ScVCu4Zn2 (space group P4/mmm) / ML-r²SCAN / plasma frequency: 2.98 eV
Ba₂Mn₁₄SbC (space group P4/mmm) / ML-r²SCAN / plasma frequency: 1.79 eV
Ba₄Ga₄Al (space group P4₂/n) / ML-r²SCAN / plasma frequency: 1.79 eV
Y3Hf2TaN6 (space group C2/m) / ML-r²SCAN / plasma frequency: 5.44 eV
BaMg₅Ge₃Ir₆Au₂ (space group P1) / ML-r²SCAN / plasma frequency: 2.67 eV
Mn₇In₃Ni₂Rh₆ (space group F4̄3m) / ML-r²SCAN / plasma frequency: 3.43 eV
La₂ZrAu₃Al₄ (space group P4̄m2) / ML-r²SCAN / plasma frequency: 3.05 eV
Cu₂TaIn (space group P6₃/mmc) / ML-r²SCAN / plasma frequency: 2.80 eV
TiLiGe (space group P63/mmc) / ML-r²SCAN / plasma energy in r2SCAN: 2.54 eV
SrAgSnTe₃ (space group P2₁/m) / ML-r²SCAN / plasma energy in r2SCAN: 1.81 eV
AuGe (space group Pnma) / ML-r²SCAN / plasma frequency: 5.93 eV
Y₆Nb₃Te₃CN₆ (space group C2/m) / ML-r²SCAN / plasma frequency: 2.24 eV
Rh₃Cu₂Au (space group P4mm) / ML-r²SCAN / plasma frequency: 4.97 eV
NbSc₂FeC (space group P4/mmm) / ML-r²SCAN / plasma frequency: 2.88 eV
ordered Ag₃Sn₀.₅Ge₀.₅ (space group Pm) / ML-r²SCAN / plasma frequency: 6.01 eV
Ti₆AlCd₂ (space group P6̄2m) / ML-r²SCAN / plasma frequency: 1.86 eV